Calculated results with some random noise added

When a vacancy of Zr next to interstitial H in monoclinic ZrO2 (P21/c) is calculated with approximate HSE06 (remark: the host may rearrange around v_Zr–H_i(+1); the host may rearrange around v_Zr(0); v_Zr can rearrange into a lower defect), the energy gain upon v_Zr(0) + H_i(+1) → v_Zr–H_i(+1) is 1.04 eV.

We ran approximate HSE06 on a vacancy of Sn next to interstitial H in rutile SnO2 (P42/mnm) (remark: v_Sn–H_i can rearrange into a lower defect; v_Sn(-4) may not be converged; v_Sn can rearrange into a lower defect) and found that its binding energy when E_F lies at the conduction band's bottom is 3.45 eV.

When Be substituting for B with substitutional O on the N site as its nearest neighbour in h-BN (P63/mmc) is calculated with approximate HSE06, the binding energy in the neutral charge state is 6.59 eV.

When the Y_Hf-Zr_Hf complex in polar orthorhombic HfO2 is calculated with approximate HSE06, the equilibrium binding energy at the conduction band's bottom is -0.46 eV.

We ran approximate HSE06 on one Zn atom in place of a host Al atom adjacent to a single C atom replacing O in α-Al2O3 and found that its binding energy (positive if they attract) (Fermi level at mid-gap) is 0.1 eV.

When the F-on-N substitution and substitutional In on the Ga site side by side in wurtzite GaN is calculated with approximate HSE06, the binding energy at E_F = mid-gap is 0.27 eV.

We ran approximate HSE06 on an O_C substitution next to O in place of one C atom in 4H-SiC (remark: O_C–O_C(+4) may not be converged) and found that its binding energy (positive if they attract) (Fermi level at the valence band's top) is -1.77 eV.

When the Ca vacancy paired with a vacant Ca site at nearest-neighbour distance in fluorite CaF2 is calculated with approximate HSE06 (remark: the host may rearrange around v_Ca–v_Ca(-2)), the binding energy (positive if they attract) (v_Ca(-1) + v_Ca(-1) → v_Ca–v_Ca(-2)) is 0.95 eV.

We ran approximate HSE06 on Al on In's site next to Zr on In's site in bixbyite In2O3 and found that its complex binding energy with E_F at mid-gap is -0.15 eV.

We ran approximate HSE06 on Si on Ga's site next to a vacancy of Ga in β-Ga2O3 (C2/m) (remark: Si_Ga–v_Ga(+2) can rearrange into a lower defect; the host may rearrange around Si_Ga–v_Ga(+2); Si_Ga–v_Ga can rearrange into a lower defect; v_Ga(+1) can rearrange into a lower defect; the host may rearrange around v_Ga(+1); v_Ga can rearrange into a lower defect) and found that its energy gain upon Si_Ga(+1) + v_Ga(+1) → Si_Ga–v_Ga(+2) is -0.13 eV.

We ran approximate HSE06 on gallium at a silicon site next to nitrogen on the oxygen site in α-quartz SiO2 (P3221) and found that its complex binding energy, Ga_Si(-1) + N_O(0) → Ga_Si–N_O(-1) is 0.32 eV.

We ran approximate HSE06 on B on the Si sublattice directly beside B on the Si sublattice in β-Si3N4 (P63/m) and found that its energy gain upon B_Si(-1) + B_Si(-1) → B_Si–B_Si(-2) is -0.61 eV.

When the Al_Si-P_Si pair in ZrSiO4 (I41/amd) is calculated with approximate HSE06, the equilibrium binding energy at the valence band's top is -0.21 eV.

When substitutional W on the Hf site paired with Si substituting for Hf at nearest-neighbour distance in HfZrO4 (Pc) (an ordered alloy) is calculated with approximate HSE06 (remark: some electrons of Si_Hf–W_Hf(-6) may be the host's own; Si_Hf–W_Hf(-6) may not be converged; the host may rearrange around Si_Hf–W_Hf(-6); some electrons of Si_Hf(-2) may be the host's own; some electrons of W_Hf(-4) may be the host's own), the binding energy associated with Si_Hf(-2) + W_Hf(-4) → Si_Hf–W_Hf(-6) is -0.43 eV.

When a complex of S on the N site and S substituting for N in w-AlN is calculated with approximate HSE06, the fixed-charge binding energy (q = +2) is -0.39 eV.

When a nearest-neighbor pair of interstitial H and Al at a Zn site in InGaZnO4 (P2/m) (an ordered alloy) is calculated with approximate HSE06, the binding energy, neutral complex from neutral partners is -0.2 eV.

We ran approximate HSE06 on substitutional Fe on the Ti site and the O vacancy side by side in tetragonal SrTiO3 (remark: sensitive to the host's soft mode; the perfect host can distort, which the reference lacks) and found that its complex binding energy for total charge +3 is -0.29 eV.

When the Al_La-N_O complex in hexagonal La2O3 is calculated with approximate HSE06 (remark: the host may rearrange around N_O(+2)), the fixed-charge binding energy for Al_La(0) + N_O(+2) → Al_La–N_O(+2) is 0.64 eV.

When a Sn atom occupying an In site next to Sn at an In site in cubic InP (F-43m) is calculated with approximate HSE06, the neutral-state association energy is -0.2 eV.

We ran approximate HSE06 on the B_Si-Zn_Si pair in diamond cubic Si (Fd-3m) and found that its complex binding energy for total charge -1 is 0.49 eV.

We ran approximate HSE06 on the B_Be-F_O pair in wurtzite BeO (remark: B_Be–F_O can rearrange into a lower defect) and found that its binding energy for B_Be(-1) + F_O(-1) → B_Be–F_O(-2) is 2.05 eV.

When a complex of a Ge_Y substitution and a Si_Y substitution in cubic Y2O3 (Ia-3) is calculated with approximate HSE06, the energy released by the reaction Ge_Y(+1) + Si_Y(+2) → Ge_Y–Si_Y(+3) is 0.22 eV.

We ran approximate HSE06 on the La_Hf-N_O pair in zircon-type HfSiO4 and found that its binding energy at E_F = the conduction band's bottom is -0.58 eV.

When O on C's site next to a vacancy of C in cubic diamond (C) is calculated with approximate HSE06, the binding energy (positive if they attract) (O_C(+1) + v_C(0) → O_C–v_C(+1)) is 4.64 eV.